Surrogate-model predictions

According to ML-predicted DFT-HSE06, the complex formed by As substituting for O and Y substituting for Ge in α-quartz germanium(IV) oxide in P3_121 has a complex binding energy for As_O (q = +1) + Y_Ge (q = -1) ⇌ (As_O-Y_Ge) (q = 0) (positive means attraction) of 1.7 eV.

According to surrogate DFT-HSE06, the complex formed by Ca substituting for Hf and Cd substituting for Hf in HfZrO4 (hafnium zirconate) in Pc (modeled as an ordered alloy) has a complex binding energy for Ca_Hf (q = 0) + Cd_Hf (q = -1) ⇌ (Ca_Hf-Cd_Hf) (q = -1) (positive means attraction) of 0.83 eV.

According to ML-DFT-HSE06, the complex formed by C substituting for O and Re substituting for Hf in o-hafnium(IV) oxide in Pca2_1 has a complex binding energy for C_O (q = +6) + Re_Hf (q = +1) ⇌ (C_O-Re_Hf) (q = +7) (positive means attraction) of -0.69 eV.

At the estimated DFT-HSE06 level, the complex formed by F substituting for Se and Ta substituting for W in 2H-tungsten(IV) selenide shows a complex binding energy for F_Se (q = 0) + Ta_W (q = -1) ⇌ (F_Se-Ta_W) (q = -1) (positive means attraction) of 0.47 eV.

At the ML-estimated DFT-HSE06 level, Fe on Al's site next to Ga on Al's site in zinc-blende AlAs in F-43m shows a complex binding energy for Fermi energy at the valence band edge (positive means attraction) of 0 eV.

According to surrogate DFT-HSE06, the complex formed by Be substituting for Si and P substituting for Si in alpha-quartz silicon(IV) oxide has a complex binding energy for Be_Si (q = 0) + P_Si (q = +1) ⇌ (Be_Si-P_Si) (q = +1) (positive means attraction) of 0.58 eV.

According to ML-DFT-HSE06, the complex formed by Ca substituting for Ga and Mg substituting for Ga in zinc-blende gallium monoarsenide has a complex binding energy for Ca_Ga (q = -1) + Mg_Ga (q = -1) ⇌ (Ca_Ga-Mg_Ga) (q = -2) (positive means attraction) of -0.33 eV.

At the ML-estimated DFT-HSE06 level, the complex formed by a substitutional Bi impurity and a substitutional In impurity in diamond (carbon) shows a complex binding energy for Bi_C (q = +1) + In_C (q = 0) ⇌ (Bi_C-In_C) (q = +1) (positive means attraction) of 1.18 eV.

According to ML-predicted DFT-HSE06, the complex formed by H substituting for Si and Cu in an interstitial position in 4H-carborundum has a complex binding energy for neutral pair from neutral constituents (positive means attraction) of 4.75 eV.

According to ML-DFT-HSE06, the complex formed by B substituting for Y and P substituting for O in cubic yttrium sesquioxide in Ia-3 has a complex binding energy for B_Y (q = 0) + P_O (q = +5) ⇌ (B_Y-P_O) (q = +5) (positive means attraction) of 3.4 eV.

At the ML-DFT-HSE06 level, the complex formed by a substitutional Cl impurity and a substitutional Sb impurity in diamond cubic elemental silicon shows a complex binding energy for Fermi energy at the conduction band edge (positive means attraction) of 1.23 eV.

At the surrogate DFT-HSE06 level, the complex formed by C substituting for Al and Si substituting for O in alpha-aluminum(III) oxide shows a complex binding energy for C_Al (q = +1) + Si_O (q = 0) ⇌ (C_Al-Si_O) (q = +1) (positive means attraction) of 3.7 eV.